Q: What does ML-r²SCAN+U+rVV10 give for Tl3CoCl5 in I4/mcm?
A: The mean electron mass is 9.3 m_e.

Q: What does ML-r2SCAN meta-GGA give for SrWO4 in P4/nbm?
A: The mean electron mass is 1.47 m_e.

Task: estimate the ML-r2SCAN meta-GGA result for K4Y3InO8 in R-3m.
Answer: mean electron mass 0.49 m_e

Q: What does ML-r²SCAN+U+rVV10 give for (WH4)2VS(P2S7) in P4bm?
A: The mean electron mass is 5.8 m_e.

Q: What does ML-r2SCAN meta-GGA give for Rb2CaNb2O7 in Fdd2?
A: The mean electron mass is 0.68 m_e.

Task: estimate the ML-r²SCAN+rVV10 result for RbNa2AsSe4 in I222.
Answer: mean electron mass 0.69 m_e

Q: What does ML-r2SCAN meta-GGA give for KGd3C3N6F4 in I-4m2?
A: The mean electron mass is 9.8 m_e.

Q: What does ML-r2SCAN meta-GGA give for NaBaBO3 in P63/mmc?
A: The mean electron mass is 0.53 m_e.